Estimated by a model fitted to DFT

Pm-3m TbHg(100) on P-3m1 MgCl2(0001)
functional: surrogate r2SCAN+rVV10
remark: this method failed a lab check: work of separation
work per unit area to separate the interface into two free surfaces: 0.42 J m-2

CeO2(111)/Li3N(10-10)
functional: surrogate r2SCAN+rVV10
work per unit area to separate the interface into two free surfaces: 0.94 J m-2

PrH2(111)/In(110)
functional: surrogate r2SCAN+rVV10
work per unit area to separate the interface into two free surfaces: 1.2 J m-2

Fm-3m Pd(111) on P213 OsSi(110)
functional: surrogate r2SCAN+rVV10
remark: this method failed a lab check: work of separation
work per unit area to separate the interface into two free surfaces: 4.23 J m-2

P-3m1 Rb2PtC2(10-10) on Pnma CsPbBr3(010)
functional: surrogate r2SCAN+rVV10
work per unit area to separate the interface into two free surfaces: 0.52 J m-2

BaO(100)/AgLaOS(102)
functional: surrogate r2SCAN+rVV10
work per unit area to separate the interface into two free surfaces: 1.15 J m-2

FeNi3(100)/NaH(100)
functional: surrogate r2SCAN+rVV10
remark: this method failed a lab check: work of separation
work per unit area to separate the interface into two free surfaces: 1.37 J m-2

V-terminated A15-type V3Si(001) with a CoAl(110) overlayer
functional: surrogate r2SCAN+rVV10
remark: this method has passed no lab check, and failed one on pairs that react
reversible work per unit area to separate the interface into two free surfaces: 3.75 J m-2

LaYO3(110)/K3As(0001)
functional: surrogate r2SCAN+rVV10
work per unit area to separate the interface into two free surfaces: 1.11 J m-2

Pm-3m TmMg(100) on F-43m GaP(110)
functional: surrogate r2SCAN+rVV10
remark: this method failed a lab check: work of separation
work per unit area to separate the interface into two free surfaces: 2.57 J m-2

Sr2Ru3O10(10-1)/SrPd2(100)
functional: surrogate r2SCAN+rVV10
work per unit area to separate the interface into two free surfaces: 3.03 J m-2

Ti5Te4(110)/Sn(110)
functional: surrogate r2SCAN+rVV10
work per unit area to separate the interface into two free surfaces: 0.8 J m-2